ML-HSE06 with spin–orbit coupling gives the In0.8125Ga0.1875As0.1875P0.8125–In0.25Al0.75As0.5P0.5 heterointerface, strained to AlAs0.5P0.5 (001) (remark: this method failed a lab check) a conduction band discontinuity ΔE_c (positive if higher in In0.25Al0.75As0.5P0.5) of 0.2 eV.

ML-HSE06 with spin–orbit coupling gives the Hg0.125Mg0.875S0.9375Se0.0625–Al0.5625Ga0.4375As0.0625P0.9375 heterointerface, strained to GaAs (001) (remark: this method failed a lab check) a conduction band discontinuity ΔE_c (positive if higher in Al0.5625Ga0.4375As0.0625P0.9375) of 0.0 eV.

ML-HSE06 with spin–orbit coupling gives the Ge0.125Si0.875–Ge heterointerface, strained to GaAs (001) (remark: this method failed a lab check) a conduction band discontinuity ΔE_c (positive if higher in Ge) of 0.6 eV.

ML-HSE06 with spin–orbit coupling gives the ZnTe–In0.1875Al0.8125As0.25Sb0.75 heterointerface, strained to GaSb (001) (remark: this method failed a lab check) a conduction band discontinuity ΔE_c (positive if higher in In0.1875Al0.8125As0.25Sb0.75) of -0.1 eV.

ML-HSE06 with spin–orbit coupling predicts that the GaSb–In0.5Al0.375Ga0.125As heterointerface, strained to InP (001) (remark: this method failed a lab check) has a conduction band discontinuity ΔE_c (positive if higher in In0.5Al0.375Ga0.125As) of -0.5 eV.

ML-HSE06 with spin–orbit coupling predicts that the Ga0.3125Al0.6875As–Ga0.5625Al0.4375As heterointerface, strained to Si0.75Ge0.25 (001) (remark: this method failed a lab check) has a conduction band discontinuity ΔE_c (positive if higher in Al0.4375Ga0.5625As) of 0.2 eV.

ML-HSE06 with spin–orbit coupling predicts that the Zn0.375Mg0.625S0.9375Te0.0625–AlAs heterointerface, strained to GaSb (001) (remark: this method failed a lab check) has a conduction band discontinuity ΔE_c (positive if higher in AlAs) of -0.1 eV.

ML-HSE06 with spin–orbit coupling gives In0.25Al0.0625Ga0.6875P/In0.1875Al0.8125P on AlP(001) (remark: this method failed a lab check) a conduction band discontinuity ΔE_c (positive if higher in In0.1875Al0.8125P) of -0.4 eV.

ML-HSE06 with spin–orbit coupling gives the AlSb0.3125As0.6875–AlP0.75As0.25 heterointerface, strained to Zn0.375Cd0.625S (001) (remark: this method failed a lab check) a conduction band discontinuity ΔE_c (positive if higher in AlAs0.25P0.75) of -0.3 eV.

ML-HSE06 with spin–orbit coupling predicts that the CdTe0.8125Se0.1875–Mg0.625Hg0.375Te heterointerface, strained to Zn0.375Cd0.625Te (001) (remark: this method failed a lab check) has a conduction band discontinuity ΔE_c (positive if higher in Hg0.375Mg0.625Te) of 0.2 eV.

ML-HSE06 with spin–orbit coupling gives the Ge–GaSb0.4375As0.5625 heterointerface, strained to AlP (001) (remark: this method failed a lab check) a conduction band discontinuity ΔE_c (positive if higher in GaAs0.5625Sb0.4375) of 0.0 eV.

ML-HSE06 with spin–orbit coupling gives the Ga0.1875Al0.8125P–In0.375Al0.3125Ga0.3125P heterointerface, strained to InP (110) (remark: this method failed a lab check) a conduction band discontinuity ΔE_c (positive if higher in In0.375Al0.3125Ga0.3125P) of 0.2 eV.

ML-HSE06 with spin–orbit coupling predicts that the Zn0.0625Mg0.9375S0.75Se0.25–Si0.8125Ge0.15625Sn0.03125 heterointerface, strained to Si (001) (remark: this method failed a lab check) has a conduction band discontinuity ΔE_c (positive if higher in Si0.8125Ge0.15625Sn0.03125) of -0.4 eV.

ML-HSE06 with spin–orbit coupling predicts that the Al0.125Ga0.875As0.5P0.5–In0.0625Al0.1875Ga0.75As0.75Sb0.25 heterointerface, strained to GaAs (001) (remark: this method failed a lab check) has a conduction band discontinuity ΔE_c (positive if higher in In0.0625Al0.1875Ga0.75As0.75Sb0.25) of -0.1 eV.

ML-HSE06 with spin–orbit coupling gives the GaP0.0625As0.9375–GaAs heterointerface, strained to GaAs (110) (remark: this method failed a lab check) a conduction band discontinuity ΔE_c (positive if higher in GaAs) of 0.0 eV.

ML-HSE06 with spin–orbit coupling gives In0.375Ga0.625As0.5625Sb0.4375/Zn0.875Mg0.125S0.375Te0.625 on In0.625Ga0.375As(001) (remark: this method failed a lab check) a conduction band discontinuity ΔE_c (positive if higher in Zn0.875Mg0.125S0.375Te0.625) of 0.7 eV.

ML-HSE06 with spin–orbit coupling gives the Al0.8125In0.1875N–Zn0.9375Mg0.0625O heterointerface, strained to ZnO (10−10) (remark: this method failed a lab check) a conduction band discontinuity ΔE_c (positive if higher in Mg0.0625Zn0.9375O) of -0.5 eV.

ML-HSE06 with spin–orbit coupling gives the Cd0.625Hg0.375Se–Zn0.25Cd0.75Se0.875Te0.125 heterointerface, strained to GaSb (001) (remark: this method failed a lab check) a conduction band discontinuity ΔE_c (positive if higher in Zn0.25Cd0.75Se0.875Te0.125) of 0.6 eV.

ML-HSE06 with spin–orbit coupling predicts that the In0.3125Ga0.6875As0.9375P0.0625–AlSb0.1875P0.8125 heterointerface, strained to In0.375Ga0.625As (001) (remark: this method failed a lab check) has a conduction band discontinuity ΔE_c (positive if higher in AlP0.8125Sb0.1875) of 0.2 eV.

ML-HSE06 with spin–orbit coupling gives Ge/Si0.28125Ge0.71875 on Si0.75Ge0.25(001) (remark: this method failed a lab check) a conduction band discontinuity ΔE_c (positive if higher in Si0.28125Ge0.71875) of -0.1 eV.

ML-HSE06 with spin–orbit coupling predicts that the Al0.625Ga0.375As0.4375Sb0.5625–Al0.375Ga0.625As0.875Sb0.125 heterointerface, strained to InP (001) (remark: this method failed a lab check) has a conduction band discontinuity ΔE_c (positive if higher in Al0.375Ga0.625As0.875Sb0.125) of -0.5 eV.

ML-HSE06 with spin–orbit coupling gives the Ga0.6875Al0.3125Sb–In0.75Al0.25As0.75Sb0.25 heterointerface, strained to InAs (001) (remark: this method failed a lab check) a conduction band discontinuity ΔE_c (positive if higher in In0.75Al0.25As0.75Sb0.25) of -0.8 eV.

ML-HSE06 with spin–orbit coupling gives the Ga0.125In0.875As–GaSb0.9375As0.0625 heterointerface, strained to Al0.125Ga0.875Sb (001) (remark: this method failed a lab check) a conduction band discontinuity ΔE_c (positive if higher in GaAs0.0625Sb0.9375) of 0.8 eV.

ML-HSE06 with spin–orbit coupling gives the Mg0.25Cd0.75Se–Al0.8125In0.1875As heterointerface, strained to GaAs (001) (remark: this method failed a lab check) a conduction band discontinuity ΔE_c (positive if higher in In0.1875Al0.8125As) of 0.7 eV.